Estimates, from a fitted model

Columns: ML-estimated lattice constant c [Å]; ML-estimated room-temperature thermal conductivity [W/(cm K)]
Sn$_{0.45}$Ge$_{0.55}$Sb$_{2}$Te$_{4}$ (#166): 38.77 0.0064
Ru$_{0.3}$Os$_{0.7}$ (#194): 5.73 1.0
Zn$_{2}$GeSe$_{4}$ (#82): 10.84 0.027
LiSiHRh (#129): 5.60 0.31
Ce$_{1.9}$Tb$_{0.1}$O$_{3}$ (#164): 7.44 0.030
Ag2CdSnTe4 (I-4): 12.76 0.011
VCo$_{2}$SbPtS$_{8}$ (#148): 11.53 0.020
Gd$_{3.5}$Eu$_{1.5}$Pb$_{3}$ (#193): 7.64 0.016
ZrSiRh (#189): 4.117 0.11
YbMg$_{0.5}$Mn$_{2}$Ge$_{1.5}$ (#139): 9.99 0.030
Bi$_{5}$Cu$_{4}$Rh$_{4}$Cl$_{2}$O$_{4}$ (#139): 13.09 0.022
ZrFeSn (#189): 3.963 0.052
Gd$_{10}$Cd$_{3}$Rh (#194): 6.72 0.039
POs$_{3}$ (#194): 5.33 0.15
LaNi$_{0.8}$Cr$_{0.2}$O$_{3}$ (#167): 17.55 0.029
YFe$_{4}$B (#191): 5.003 0.15
Ca$_{3}$AgIrO$_{6}$ (#167): 11.55 0.020
Eu$_{4}$Sn$_{5}$ (#194): 10.12 0.033
HoCuPb$_{2}$ (#129): 7.81 0.21
Lu7InCo4Ge12 (P4/m): 4.163 0.062
RbYSe$_{2}$ (#166): 24.18 0.025
AlC$_{6}$ (#191): 6.62 0.9
Hf0.2Ti0.8Fe0.008PbO3 (P4mm): 4.729 0.018
PrB$_{2}$ (#139): 5.64 0.27
Yb6Al43Br4 (P63/mcm): 8.04 0.23
MoAlF$_{6}$ (#148): 16.81 0.043
Nd0.88Y0.12 (R-3m): 19.82 0.09
Sm$_{0.13}$Zr$_{1.87}$Sb (#139): 8.65 0.052
HfAg$_{3}$ (#194): 5.55 0.37
NdFe₂Si₂ (I4/mmm): 10.30 0.14
Ba$_{2}$CuSO$_{6}$ (#87): 9.95 0.022
NdFe₃(AlO₃)₄ (P3₁21): 9.00 0.050